Estimates, from a fitted model

Columns: ML-estimated Debye temperature [kelvin]; ML-estimated volume per atom [Å³ per atom]; ML-estimated polycrystalline bulk modulus [GPa]; ML-estimated formation energy [eV per atom]
Ce1 Ni1 Sn2: 250, 22.6, 82, -0.67
MnCu₁.₇₅Sb₀.₈O₀.₂ (Fm3̄m, cubic): 240, 15.34, 83, -0.17
SrNi2B2: 410, 14.31, 99, -0.34
Fe3 Ge2 La1: 360, 16.50, 113, -0.41
SrSc2Rh: 210, 26.0, 44.2, -0.50
Cr₀.₇₄Os₀.₂₆ (P6₃/mmc, hexagonal): 480, 12.67, 260, 0.04
Al13 Ir6 La1 Ti3: 390, 15.90, 153, -0.8
Si₀.₉₅C₀.₀₅: 640, 18.98, 102, -0.01
GdSb12Os4: 260, 23.3, 112, -0.25
Fe6 Si6 Y1 (Cmcm, orthorhombic): 630, 12.71, 174, -0.47
Cl13 Gd1 (Fm3̄c, cubic): 150, 29.1, 10.6, -0.8
SnAu(VS2)3: 270, 17.98, 77, -0.8
Sb2 Tl1: 130, 29.8, 32.7, -0.03
As2 Cu2 Nd1 (I4/mmm, tetragonal): 280, 18.03, 86, -0.72
S₀.₉₅O₀.₀₅: 180, 25.7, 9.3, -0.07
As2 Pd1 Ru1 Zr2: 330, 16.74, 164, -1.0
Ge1 O1 Y1: 360, 17.70, 97, -2.4
O7 Re2 Sn2: 450, 12.01, 181, -1.7
Al2 Fe1 Ni2: 440, 12.31, 149, -0.43
Si₁.₈Pb₀.₂Cu: 400, 16.12, 103, 0.01
Ti2Ag2Sb2O (I4/mmm): 200, 18.44, 80, -0.8
CdNi7Te3: 230, 16.01, 81, -0.19
Ca1 Mg1 Pt1 Rb1: 150, 33.7, 21.7, -0.46
LuNi₀.₆₈Si₃.₁₂C₀.₀₁ (Cmmm, orthorhombic): 470, 16.17, 119, -0.57
MnZn2Sb2: 220, 22.9, 50.0, -0.17
Sr2Si3P6Pt4Rh: 290, 18.08, 123, -0.8
PtTaSi3: 360, 15.18, 194, -0.47
Ca₀.₃₅Sr₀.₆₅Pd₃P: 230, 17.38, 112, -0.8
HfScAl: 320, 20.8, 88, -0.39
Lu20 Pr11 (R3̄, rhombohedral): 170, 31.0, 42.1, -0.10
Mg1 Nb4 S8 (P6₃/mmc, hexagonal): 350, 18.67, 88, -1.3
SrNi₂N₀.₀₄As₁.₉₆: 240, 18.22, 60, -0.68